Machine-learning estimates, not calculations

Q: What does ML-predicted r2SCAN+rVV10 give for P-4m2 HgCdTe2(112) [zincblende (110)] on I-42m Cu2HgGeS4(110)?
A: The work of separation per unit area is 0.42 J/m2.

Task: estimate the ML-predicted r2SCAN+rVV10 result for Cmcm ZrSi(001) grown on Pm-3m Ba3SnO(100).
Answer: work of separation per unit area 1.29 J/m2

Task: estimate the ML-predicted r2SCAN+rVV10 result for F-43m ScPdSb(110) grown on Fm-3m PbSe(100).
Answer: work of separation per unit area 1.23 J/m2

Q: What does ML-predicted r2SCAN+rVV10 give for P-3m1 MgO2H2(0001) on P42/mnm TiO2(101)?
A: The work of separation per unit area is 0.44 J/m2.